Estimates, from a fitted model

Columns: ML-estimated band gap [electron-volts]; ML-estimated high-frequency permittivity
Ba6Mg5Sn2W3O24 3.55 3.88
V4CdO11 1.96 4.65
K0.8Ag0.2BaB5O9 3.34 2.58
Dy0.02Ho1.98CuO4 1.70 5.7
SbBr2.91Cl0.09 3.03 5.1
Y1.96Nd0.04Si2O7 7.08 3.06
KNdPd0.8Sr0.2O3 1.72 4.56
Cd0.926Al0.0634Ga0.0026Te1.008 1.60 7.2
Li0.5Ge0.25Si0.75Pb1.75S4 2.20 7.2
La5As2Cl3O9 (space group Pbcm) 4.37 3.94
Al6Gd4O19Sr4 5.97 3.87
K2MgTe2 3.17 3.98
Hg2GeS4 2.18 6.8
Na2WS4 2.44 4.39
CsZr0.66W1.34O6 3.55 3.83
EuCu2SnSe3.8S0.2 1.55 8.8